Output of a DFT surrogate for known or invented materials (not first-principles results)

Calculations on Li3Ru17 intermetallic [P-6m2, No. 187] with ML-r2SCAN meta-GGA yield a plasma frequency of 4.93 eV.